Estimated by a model fitted to DFT

| Compound | Space group | Case | Functional | Remark | Result |
|---|---|---|---|---|---|
| HfO2 | Pca21 | interstitial Be next to interstitial C | surrogate HSE06 | shallow levels aren't counted | trap level E<sub>t</sub> − E<sub>v</sub> (0/2+) 3.09 eV |
| ordered Hf<sub>0.5</sub>Zr<sub>0.5</sub>O<sub>2</sub> | Pc | Cu-C pair (Cu<sub>Zr</sub>–C<sub>O</sub>), atomically ordered alloy | estimated HSE06 | - | complex binding energy for (C<sub>O</sub>-Cu<sub>Zr</sub>)<sup>••••</sup> from C<sub>O</sub><sup>••••••</sup> + Cu<sub>Zr</sub>′′ (positive means attraction) 3.7 eV |
| monoclinic ZrO2 | P21/c | Cl on O's site next to interstitial Cu | estimated HSE06 | shallow levels aren't counted | trap level E<sub>t</sub> − E<sub>v</sub> (0/2+) 4.34 eV |
| wurtzite gallium nitride | - | Ga-Ge pair (Ga<sub>i</sub>–Ge<sub>Ga</sub>) | ML-HSE06 | - | complex binding energy for neutral pair from neutral constituents (positive means attraction) 0.37 eV |
| 4H-SiC | P63mc | Ag on C's site next to Au on Si's site | ML-HSE06 | - | complex binding energy for (Ag<sub>C</sub>-Au<sub>Si</sub>)′′ from Ag<sub>C</sub>′ + Au<sub>Si</sub>′ (positive means attraction) 1.84 eV |
| rhombohedral lanthanum aluminate | R-3c | Zn-Si pair (Zn<sub>Al</sub>–Si<sub>La</sub>) | ML-predicted HSE06 | shallow levels aren't counted | trap level E<sub>t</sub> − E<sub>v</sub> (2+/3+) 0.01 eV |
| hexagonal La2O3 | P-3m1 | Nb on La's site next to a vacancy of La | ML-predicted HSE06 | shallow levels aren't counted | trap level E<sub>t</sub> − E<sub>v</sub> (3−/2−) 4.29 eV |
| corundum alumina | - | P<sub>i</sub> migration, charge state +3 | ML-estimated HSE06 | - | migration barrier 2.75 eV |
| diamond cubic silicon | Fd-3m | vacancy-Ag pair (V<sub>Si</sub>–Ag<sub>Si</sub>) | surrogate HSE06 | - | complex binding energy for (Ag<sub>Si</sub>-V<sub>Si</sub>)′′ from Ag<sub>Si</sub>′ + V<sub>Si</sub>′ (positive means attraction) 3.02 eV |
| wurtzite aluminum nitride | P6<sub>3</sub>mc | Mn-Li pair (Mn<sub>i</sub>–Li<sub>i</sub>) | ML-HSE06 | - | complex binding energy for (Li<sub>i</sub>-Mn<sub>i</sub>)<sup>••</sup> from Li<sub>i</sub><sup>•</sup> + Mn<sub>i</sub><sup>•</sup> (positive means attraction) -0.2 eV |
| bixbyite In2O3 | Ia-3 | As on In's site next to Hf on In's site | ML-estimated HSE06 | - | complex binding energy for (As<sub>In</sub>-Hf<sub>In</sub>)<sup>•••</sup> from As<sub>In</sub><sup>••</sup> + Hf<sub>In</sub><sup>•</sup> (positive means attraction) -0.46 eV |
| sinoite (disilicon dinitride oxide) | - | vacancy-Ga pair (V<sub>N</sub>–Ga<sub>Si</sub>) | surrogate HSE06 | - | complex binding energy for Fermi energy at the valence band edge (positive means attraction) 2.19 eV |